Estimates for ideal, clean interfaces

{"formula": "P-3m1 MgBe2N2(10-11) on P21/m ZrSe3(001)", "xc": "estimated r2SCAN+rVV10", "work of separation [J/m²]": 0.57}
{"formula": "cerium(111)–lanthanum oxychloride (001) interface", "xc": "estimated r2SCAN+rVV10", "remark": "this method failed a lab check: a work of adhesion's change between two substrates", "work of separation [J/m²]": 0.77}
{"formula": "film of cubic iron(110) on CaCu5-type ThIr₅(0001)", "xc": "estimated r2SCAN+rVV10", "work of separation [J/m²]": 5.06}
{"formula": "film of cubic scandium trialuminide (100) on cubic xenon(100)", "xc": "estimated r2SCAN+rVV10", "remark": "this method failed a lab check: work of separation", "work of separation [J/m²]": 0.17}
{"formula": "cerium(001)–B-ended ditantalum boride (001) interface", "xc": "estimated r2SCAN+rVV10", "remark": "this method has passed no lab check, and failed one on pairs that react", "work of separation [J/m²]": 3.48}
{"formula": "film of orthorhombic AlGaN₂(010) [wurtzite (10-10)] on monoclinic scandium tantalate (010)", "xc": "estimated r2SCAN+rVV10", "work of separation [J/m²]": 1.84}
{"formula": "Fm-3m Al(111) on C2/c LaNbO4(010)", "xc": "estimated r2SCAN+rVV10", "remark": "this method failed a lab check: work of separation", "work of separation [J/m²]": 0.81}
{"formula": "film of cubic zirconium nitride (100) on cubic ZrRu(110)", "xc": "estimated r2SCAN+rVV10", "work of separation [J/m²]": 2.63}